Surrogate-model predictions

Crystal & Space group & Case & Functional & Remark & Result \\
\hline
monoclinic ZrO2 & - & P–H defect pair (P(Zr)–H(i)) & ML-predicted HSE06 & shallow levels aren't counted & ε(2+/0) − E_v 3.25 eV \\
α-Al2O3 & R-3c & Cd on Al's site next to Cl on O's site & surrogate HSE06 & shallow levels aren't counted & ε(+/0) − E_v 0.8 eV \\